Values estimated by a neural network for real and hypothetical materials (not simulated directly)

[ML-HSE06 hybrid DFT] Cs2Cd2CaSnSb4 (P3m1): estimated bandgap energy = 0.0 eV
[ML-HSE06 hybrid DFT] Ba8ZnSiTe21S46 (Cm): estimated bandgap energy = 1.5 eV
[ML-HSE06 hybrid DFT] Rb₆Sn₅I₆F₁₀ (C2/m): estimated bandgap energy = 2.6 eV
[ML-HSE06 hybrid DFT] InO(AsO₃) (I4̄): estimated bandgap energy = 4.4 eV
[ML-GW (G₀W₀@HSE06)] Ba2GaSiN (P21/m): estimated bandgap energy = 0.5 eV
[ML-HSE06 hybrid DFT] Rb₂AgYF₆ (P1̄): estimated bandgap energy = 4.9 eV
[ML-HSE06 hybrid DFT] Hg4Bi8Te4Pb4Se9S3 (I4/mmm): estimated bandgap energy = 0.1 eV
[ML-HSE06+D3] MnPS3 (R-3): estimated bandgap energy = 3.1 eV
[ML-HSE06 hybrid DFT] Ca₂PbAlF₉ (P1̄): estimated bandgap energy = 7.3 eV
[ML-HSE06 hybrid DFT] RbSmGaH₇ (P2₁/c) (remark: 4f levels left out): estimated bandgap energy = 3.8 eV
[ML-HSE06 hybrid DFT] ordered Ba₆Ge₀.₇₅Si₀.₂₅Ti₅O₁₈ (P3m1): estimated bandgap energy = 4.2 eV
[ML-HSE06 hybrid DFT] CaFeCu(P2O7)2 (P1): estimated bandgap energy = 2.4 eV